ML-r2SCAN+rVV10 predicts that monolayer ZrSe2 on Nb(110) has a Wad (unrelaxed) of 2.2 J/m^2.
ML-r2SCAN+rVV10 predicts that the IrTe2/ML MoSSe (Se side down) contact has a Wad (unrelaxed) of 0.3 J/m^2.
ML-r2SCAN+rVV10 predicts that the Ti(10-10)/ML GeSe contact has a Wad (unrelaxed) of 5.2 J/m^2.
ML-r2SCAN+rVV10 predicts that the Re(0001)/ML MoSi2N4 contact has a Wad (unrelaxed) of 0.5 J/m^2.
ML-r2SCAN+rVV10 gives the RuAl(110)/ML phosphorene contact a Wad (unrelaxed) of 3.8 J/m^2.
ML-r2SCAN+rVV10 gives the HfTe2/ML PtTe2 contact a Wad (unrelaxed) of 0.3 J/m^2.
ML-r2SCAN+rVV10 predicts that the WSi2(110)/ML PtS2 contact has a Wad (unrelaxed) of 1.4 J/m^2.
ML-r2SCAN+rVV10 predicts that monolayer BiOBr on Ti(10-11) has a Wad (unrelaxed) of 2.2 J/m^2.
ML-r2SCAN+rVV10 predicts that the TiTe2/ML WSi2N4 contact has a Wad (unrelaxed) of 0.3 J/m^2.
ML-r2SCAN+rVV10 predicts that the NbS2/ML SnO contact has a Wad (unrelaxed) of 0.3 J/m^2.
ML-r2SCAN+rVV10 predicts that monolayer h-BN on ZrSiSe has a Wad (unrelaxed) of 0.3 J/m^2.
ML-r2SCAN+rVV10 predicts that the VN(100)/ML SnO contact has a Wad (unrelaxed) of 0.6 J/m^2.